# ML estimates for known or invented materials (not first-principles results)

Calculations on fcc gold(111)/cubic iridium triphosphide (110) with ML-r2SCAN+rVV10 with HSE06 band edges (remark: this method failed a lab check) yield an n-type Schottky barrier height of 1.1 eV.
Calculations on Fm-3m Ni(100) on Pa-3 FeS2(100) with ML-r2SCAN+rVV10 with HSE06 band edges (remark: this method failed a lab check) yield an n-type Schottky barrier height of 0.5 eV.
Calculations on β′-TaRu(110)/cubic calcium oxide (100), lattice match 2 with ML-r2SCAN+rVV10 with HSE06 band edges (remark: this method failed a lab check) yield an n-type Schottky barrier height of 1.2 eV.
With ML-r2SCAN+rVV10 with HSE06 band edges, we obtain for tetragonal iron platinum (001)/tetragonal tristrontium silicate (101) (remark: this method failed a lab check) an n-type Schottky barrier height of 2.3 eV.
Calculations on tetragonal SrNb4O6(001)/rhombohedral barium hexafluorosilicate (10-10) with ML-r2SCAN+rVV10 with HSE06 band edges (remark: this method failed a lab check) yield an n-type Schottky barrier height of 2.8 eV.
With ML-r2SCAN+rVV10 with HSE06 band edges, we obtain for β′-TaRu(101)/zircon-type hafnium silicate (110) (remark: this method failed a lab check) an n-type Schottky barrier height of 2.2 eV.
Calculations on trigonal nickel ditelluride (0001)/rhombohedral cesium germanium iodide (11-20) with ML-r2SCAN+rVV10 with HSE06 band edges (remark: this method failed a lab check) yield an n-type Schottky barrier height of 0.4 eV.
Calculations on tetragonal tungsten disilicide (001)/cubic boron arsenide (100) with ML-r2SCAN+rVV10 with HSE06 band edges (remark: this method failed a lab check) yield an n-type Schottky barrier height of 1.4 eV.
Calculations on cubic SrTl(110)/monoclinic hafnium oxide (10-1) with ML-r2SCAN+rVV10 with HSE06 band edges (remark: this method failed a lab check) yield an n-type Schottky barrier height of 1.3 eV.
Calculations on hexagonal titanium(10-10)/tetragonal RuIn3(001) with ML-r2SCAN+rVV10 with HSE06 band edges (remark: this method failed a lab check) yield an n-type Schottky barrier height of 0.3 eV.
Calculations on tetragonal Hf3Te2(001)/cubic MgRh2O4(100) with ML-r2SCAN+rVV10 with HSE06 band edges (remark: this method failed a lab check) yield an n-type Schottky barrier height of 1.6 eV.
Calculations on tetragonal Hf3Ge2(111)/α-SeO2(100) with ML-r2SCAN+rVV10 with HSE06 band edges (remark: this method failed a lab check) yield an n-type Schottky barrier height of 2.1 eV.
Calculations on bcc potassium(110)/rhombohedral sodium bismuthate (0001) with ML-r2SCAN+rVV10 with HSE06 band edges (remark: this method failed a lab check) yield an n-type Schottky barrier height of -0.7 eV.
With ML-r2SCAN+rVV10 with HSE06 band edges, we obtain for P63/mmc Mg(0001) on P63/mmc Zr2N2S(10-10) (remark: this method failed a lab check) an n-type Schottky barrier height of 0.0 eV.
With ML-r2SCAN+rVV10 with HSE06 band edges, we obtain for tetragonal tungsten monoboride (112)/α-GaGeTe(0001) (remark: this method failed a lab check) an n-type Schottky barrier height of 0.3 eV.
Calculations on tetragonal HfSiS(001)/chalcopyrite zinc tin antimonide (110) with ML-r2SCAN+rVV10 with HSE06 band edges (remark: this method failed a lab check) yield an n-type Schottky barrier height of 0.3 eV.
Calculations on tantalum nitride (10-10) (P-6m2)/hexagonal barium nickelate (11-20) with ML-r2SCAN+rVV10 with HSE06 band edges (remark: this method failed a lab check) yield an n-type Schottky barrier height of 0.4 eV.
With ML-r2SCAN+rVV10 with HSE06 band edges, we obtain for orthorhombic scandium digermanide (010)/rhombohedral Ba3W2O9(01-12) (remark: this method failed a lab check) an n-type Schottky barrier height of 0.6 eV.
With ML-r2SCAN+rVV10 with HSE06 band edges, we obtain for cubic vanadium nitride (100)/monoclinic Ag2ZnSiO4(010) (remark: this method failed a lab check) an n-type Schottky barrier height of 0.2 eV.
With ML-r2SCAN+rVV10 with HSE06 band edges, we obtain for P6/mmm YSi2(10-10) on P-4m2 InGaSb2(112) [zincblende (110)] (remark: this method failed a lab check) an n-type Schottky barrier height of 0.0 eV.
With ML-r2SCAN+rVV10 with HSE06 band edges, we obtain for bcc sodium(110)/cubic cesium hexachloroplumbate(IV) (111) (remark: this method failed a lab check) an n-type Schottky barrier height of -0.4 eV.
Calculations on hexagonal titanium(0001)/tetragonal magnesium fluoride (110) with ML-r2SCAN+rVV10 with HSE06 band edges (remark: this method failed a lab check) yield an n-type Schottky barrier height of 2.3 eV.
With ML-r2SCAN+rVV10 with HSE06 band edges, we obtain for trigonal dititanium oxide (01-11)/orthorhombic calcium titanate (001) (remark: this method failed a lab check) an n-type Schottky barrier height of 0.1 eV.
With ML-r2SCAN+rVV10 with HSE06 band edges, we obtain for tetragonal chromium dioxide (100)/rhombohedral calcium hexafluoroplatinate (01-12) (remark: this method failed a lab check) an n-type Schottky barrier height of 2.2 eV.